The numbers that follow are not calculations or measurements: all are machine-learned estimates of what the specified method would give. Some random noise has been added.

ML-estimated r2SCAN+rVV10 | Nb(110) in contact with HfO2(101) (tetragonal zirconia structure) across an interface containing a sheet density of 1.0e15 N atoms per cm² (remark: this method failed a lab check: a work of adhesion's change between two substrates) | work of adhesion (energy per area to part the interface into relaxed surfaces, leaving the impurity where the energy is lower) | 1.51 J/m2
The value we adopt for the ML-estimated r2SCAN+rVV10 relaxed separation work (lower of the values for leaving the impurity on the film or on the substrate) of an interface holding 3.3 O atoms per square nanometre between Pt(111) and PbF2(111) (fluorite structure) (remark: this method failed a lab check: a work of adhesion's change between two substrates) is 0.51 J/m2.
Property: work of separation (relaxed separated slabs minus the joined interface, per unit area, with the impurity on its preferred side); system: Ni(111) in contact with β-gallia-type Al2O3(100) across an interface containing 2.0 atoms of C per square nanometre (remark: this method failed a lab check: a work of adhesion's change between two substrates); ML-estimated r2SCAN+rVV10 value: about 0.6 J/m2.
Our ML-estimated r2SCAN+rVV10 estimate of the relaxed film-substrate work of separation for a layer of Mo(110) on a substrate of TaN-ended Ta2N(10-11) (ε-Fe2N structure) with Cl at a coverage of 0.90 ML sandwiched between them (remark: this method has passed no lab check, and failed one on pairs that react) is 2.4 J/m².
If ML-estimated r2SCAN+rVV10 is used for Cu(111) in contact with In2O3(01-12) (corundum structure) across an interface containing 8.7e14 Cr atoms per square centimetre (remark: this method failed a lab check: a work of adhesion's change between two substrates), the resulting relaxed interfacial work of separation is about 2.4 J/m2.
With the ML-estimated r2SCAN functional, the relaxed work of separation (cost per unit area of detaching the film, with the impurity on the more favourable face) for Ag(001) on B-type pentoxide-type Nb2O5(111) with O impurities at 3.0e14 cm⁻² trapped beneath the film (remark: not checked against measurements) works out to about 1.1 J/m2.
Applied to the Nb(110)-on-orthorhombic perovskite-type LaScO3(010) interface carrying 12.2 atoms/nm² of F (remark: this method failed a lab check: a work of adhesion's change between two substrates), ML-estimated r2SCAN+rVV10 gives the work of separation (relaxed separated slabs minus the joined interface, per unit area, with the impurity on its preferred side) as 1.53 J/m2.
[ML-estimated r2SCAN+rVV10] The relaxed adhesion energy (work per area to split the interface, minimized over which surface keeps the impurity) for Ir(001) on ruthenium diboride-type RuB2(110) with 10.2 O atoms per square nanometre where the two meet (remark: this method has passed no lab check, and failed one on pairs that react) is about 1.4 J/m².
In this work, the work of separation (relaxed, with the impurity staying on whichever surface gives the lower energy) for the Sc(0001)/B-ended ZrB2(0001) (aluminium diboride structure) interface with C impurities at 1.6e14 cm⁻² (remark: this method has passed no lab check, and failed one on pairs that react) at the ML-estimated r2SCAN+rVV10 level is 6.6 J/m2.
System: rutile-type OsO2(101) coated with Ag(111), with 11.3 O atoms per square nanometre at the boundary (remark: not checked against measurements); functional: ML-estimated r2SCAN; work of separation (relaxed, with the impurity staying on whichever surface gives the lower energy): 1.2 J/m².
For the Bi(0001)/Pd2Si(10-11) (Fe2P structure) stack with Zr impurities at 7.0e14 cm⁻² between the layers (remark: not checked against measurements), the impurity-modified work of separation expected from ML-estimated r2SCAN is about 1.9 J/m².
The ML-estimated r2SCAN+rVV10 number for the interfacial work of separation (both surfaces relaxed, impurity retained by the one that binds it more strongly) of the Ag(111)/TaN(001) (rock salt structure) interface after the addition of 12.3 atoms of N per square nanometre (remark: this method has passed no lab check, and failed one on pairs that react) is 1.1 J/m2.
The relaxed separation energy per unit area for In(101) in contact with Al-ended Ti2AlN(0001) (211 MAX structure) across an interface containing O at a coverage of 0.57 ML (remark: this method has passed no lab check, and failed one on pairs that react), according to ML-estimated r2SCAN+rVV10, is 0.61 J/m2.
